crystal; space group; functional; predicted band-gap energy [eV]
Ni2PdPt3Se6; P-4m2; ML-hybrid DFT (HSE06); 0.19
Pd2Co18Zn3Mg4Hf15; C2/c, #15; ML-hybrid DFT (HSE06); 0.00
Pd3Cu3S8; R-3m, #166; ML-hybrid DFT (HSE06); 0.00
Be4Zn5MgS10; Cm, #8; ML-hybrid DFT (HSE06); 4.27